- cubic AuZn (110)/tetragonal CuGaTe₂ (110) contact: ML-r²SCAN+rVV10 with HSE06 band edges (remark: this method failed a lab check) ΦBn 0.74 eV
- orthorhombic Ru₂Si (001)/tetragonal Ga₂AsP (001) [zincblende (100)] contact: ML-r²SCAN+rVV10 with HSE06 band edges (remark: this method failed a lab check) ΦBn 1.14 eV
- tetragonal Nb₄O₅ (201)/orthorhombic SnS (100) contact: ML-r²SCAN+rVV10 with HSE06 band edges (remark: this method failed a lab check) ΦBn 0.19 eV
- α-Ti₃SiC₂ (0001)/orthorhombic Zn₂SnO₄ (001) [spinel (100)] contact: ML-r²SCAN+rVV10 with HSE06 band edges (remark: this method failed a lab check) ΦBn -0.20 eV